Approximate values: calculated results with some random noise added.

If you need the hole barrier from the first layer into the second for an In0.75Ga0.25P0.8125Sb0.1875/InP heterostructure, pseudomorphic on InP(001), approximate HSE06+SOC gives 0.30 eV.
The short answer is that the approximate HSE06+SOC hole barrier from the first layer into the second for ZnS0.625Te0.375/Zn0.1875Mg0.8125S on GaAs(001) is about 1.83 eV.
Property: hole barrier from the first layer into the second; system: a Si/SiGe (Ge fraction 0.375) heterostructure, pseudomorphic on Si0.625Ge0.375(001); approximate HSE06+SOC value: -0.32 eV.
Next is an Al0.5625Ga0.4375As0.0625Sb0.9375/GaAsSb (Sb fraction 0.8125) heterostructure, pseudomorphic on InAs(001), where approximate HSE06+SOC puts the hole barrier from the first layer into the second at about -0.4 eV.
The approximate HSE06+SOC functional places the hole barrier from the first layer into the second for a GaAsP (P fraction 0.125)/InAlP (In fraction 0.625) heterostructure, pseudomorphic on GaAs(001) at about 0.5 eV.
Within the approximate HSE06+SOC approximation, the hole barrier from the first layer into the second for GaAs0.8125P0.1875/In0.3125Ga0.6875P on AlAs0.1875P0.8125(001) takes the value 0.41 eV.
The entry for a HgMgS (Hg fraction 0.3125)/MgS heterostructure, pseudomorphic on GaAs(001) records the approximate HSE06+SOC hole barrier from the first layer into the second as 0.6 eV.
Approximate HSE06+SOC hole barrier from the first layer into the second for a Hg0.25Cd0.5625Mg0.1875Te/CdTe heterostructure, pseudomorphic on CdTe(001): about -0.1 eV.
For reference, the approximate HSE06+SOC hole barrier from the first layer into the second for a HgZnSe (Hg fraction 0.0625)/ZnMgSe (Zn fraction 0.875) heterostructure, pseudomorphic on GaAs(110) is 0.28 eV.
The short answer is that the approximate HSE06+SOC hole barrier from the first layer into the second for Al0.875Ga0.125As0.5Sb0.5/GaAs0.5625Sb0.4375 on InP(001) is about -0.22 eV.
The predicted hole barrier from the first layer into the second for an InGaP (In fraction 0.625)/AlAsP (P fraction 0.5) heterostructure, pseudomorphic on GaAs(001), using approximate HSE06+SOC, is about 0.4 eV.
System: a SrZr0.25Hf0.75O3/KTaO3 heterostructure, pseudomorphic on SrZr0.25Hf0.75O3(001); functional: approximate dielectric-dependent hybrid+SOC; hole barrier from the first layer into the second: about -0.64 eV.
Modelling Hg0.625Zn0.0625Cd0.3125S/ZnSe0.5625Te0.4375 on InP(001) with approximate HSE06+SOC, one finds that the hole barrier from the first layer into the second is -0.4 eV.
In the approximate HSE06+SOC description of a GaAs/AlAsP (P fraction 0.4375) heterostructure, pseudomorphic on GaAs(001), the hole barrier from the first layer into the second is about 0.67 eV.
Our approximate HSE06+SOC estimate of the hole barrier from the first layer into the second for an AlGaP (Al fraction 0.25)/GaPSb (Sb fraction 0.1875) heterostructure, pseudomorphic on GaP0.875Sb0.125(001) is about -0.6 eV.
